Estimated by a model fitted to DFT

ML-r2SCAN+rVV10 gives TaRu (110) [P4/mmm] covered by VNi3 (112) [I4/mmm] a work of separation of 5.33 J/m².
ML-r2SCAN+rVV10 gives Ta2Ni (110) [I4/mcm] covered by V3B4 (112) [Immm] a work of separation of 5.24 J/m².
ML-r2SCAN+rVV10 predicts that NbPd3 (101) [I4/mmm] covered by TiSb2 (112) [I4/mcm] has a work of separation of 3.31 J/m².
ML-r2SCAN+rVV10 predicts that MgSc2S4 (110) [Fd-3m] covered by InNbO4 (110) [P2/c] has a work of separation of 1.42 J/m².
ML-r2SCAN+rVV10 gives an Al (001)/TaN (11−20) (ε-TaN structure) stack (remark: this method has passed no lab check, and failed one on pairs that react) a work of separation of 2.12 J/m².
ML-r2SCAN+rVV10 gives TiC (100) [Fm-3m] covered by ZrSi (111) [Cmcm] a work of separation of 2.13 J/m².
ML-r2SCAN+rVV10 predicts that Cs2P3 (001) [Fmmm] covered by CaSO4 (010) [Cmcm] has a work of separation of 0.31 J/m².
ML-r2SCAN+rVV10 predicts that Sr(111) on NiGe(011) (MnP structure) (remark: this method has passed no lab check, and failed one on pairs that react) has a work of separation of 2.04 J/m².
ML-r2SCAN+rVV10 gives Ta5B6 (010) [Cmmm] covered by TaSi2 (10-10) [P6422] a work of separation of 4.02 J/m².
ML-r2SCAN+rVV10 predicts that V (111) [Im-3m] covered by NbN (100) [Fm-3m] has a work of separation of 3.58 J/m².
ML-r2SCAN+rVV10 gives In (001) [I4/mmm] covered by SrRuO3 (010) [Pnma] a work of separation of 1.43 J/m².
ML-r2SCAN+rVV10 gives InTaO4 (110) [P2/c] covered by Mg3Nb6O11 (11-20) [P-3m1] a work of separation of 2.09 J/m².
ML-r2SCAN+rVV10 gives Ag (110) [Fm-3m] covered by Nb6C5 (021) [C2/m] a work of separation of 2.26 J/m².
ML-r2SCAN+rVV10 predicts that SrBi2Ta2O9 (100) [Cmc21] covered by Li (110) [Im-3m] (remark: this method failed a lab check: work of separation) has a work of separation of 2.54 J/m².
ML-r2SCAN+rVV10 gives Fm-3m SnTe(100) on P4/nmm PrOI(001) a work of separation of 0.23 J/m².
ML-r2SCAN+rVV10 predicts that ZnCl2 (010) [Pna21] covered by CoSi2 (111) [Fm-3m] (remark: this method failed a lab check: work of separation) has a work of separation of 0.64 J/m².
ML-r2SCAN+rVV10 gives P-6m2 WC(10-10) on P-4m2 InGaAs2(001) [zincblende (100)] (remark: this method failed a lab check: work of separation) a work of separation of 1.73 J/m².
ML-r2SCAN+rVV10 predicts that P-6m2 WC(10-10) on Pnma CoB(210) has a work of separation of 4.18 J/m².
ML-r2SCAN+rVV10 gives ZrGe2 (021) [Cmcm] covered by ZrAl3 (101) [I4/mmm] a work of separation of 2.73 J/m².
ML-r2SCAN+rVV10 gives NbPd3 (001) [I4/mmm] covered by LaSe (100) [Fm-3m] a work of separation of 2.12 J/m².
ML-r2SCAN+rVV10 gives HfC (100) [Fm-3m] covered by Ta5B6 (010) [Cmmm] a work of separation of 4.72 J/m².
ML-r2SCAN+rVV10 predicts that CaMoO4 (001) [I41/a] covered by ZrB12 (100) [Fm-3m] (remark: this method failed a lab check: work of separation) has a work of separation of 1.51 J/m².
ML-r2SCAN+rVV10 predicts that AlN (11-20) [P63mc] covered by Be (10-10) [P63/mmc] (remark: this method failed a lab check: work of separation) has a work of separation of 2.11 J/m².
ML-r2SCAN+rVV10 gives NbN (100) [Fm-3m] covered by Au (100) [Fm-3m] a work of separation of 1.92 J/m².